Machine-learning estimates, not calculations

We ran ML-predicted r²SCAN+rVV10 on the Ti(0001)–TiSi-terminated Mn5Si3-structured Ti5Si3(0001) interface (remark: this method has passed no lab check, and failed one on pairs that react) and found that its interfacial work of separation is 4.3 J m-2.
We ran ML-predicted r²SCAN+rVV10 on Rh(001) on HfGeO4(112) (scheelite structure) (remark: this method failed a lab check: a work of adhesion's change between two substrates) and found that its interfacial work of separation is 2.11 J m-2.
We ran ML-predicted r²SCAN+rVV10 on Fm-3m Cu(111) on P63/mmc Be(0001) and found that its interfacial work of separation is 3.47 J m-2.
When the HfZrO4(001) [P-1] [baddeleyite (001)]/Cs2ZrCl6(100) [Fm-3m] interface is calculated with ML-predicted r²SCAN+rVV10, the interfacial work of separation is 0.33 J m-2.
When P63/mmc Tb(0001) on Fm-3m TiN(100) is calculated with ML-predicted r²SCAN+rVV10, the interfacial work of separation is 2.4 J m-2.
When the SrSn(001) [Cmcm]/NbAs(101) [I41md] interface is calculated with ML-predicted r²SCAN+rVV10, the interfacial work of separation is 1.61 J m-2.
We ran ML-predicted r²SCAN+rVV10 on the NiAl(111) [Pm-3m]/SmSI(0001) [R-3m] interface (remark: this method failed a lab check: work of separation) and found that its interfacial work of separation is 0.53 J m-2.
We ran ML-predicted r²SCAN+rVV10 on the ZrMo2(111) [Fd-3m]/Sr3V2O8(0001) [R-3m] interface (remark: this method failed a lab check: work of separation) and found that its interfacial work of separation is 2.08 J m-2.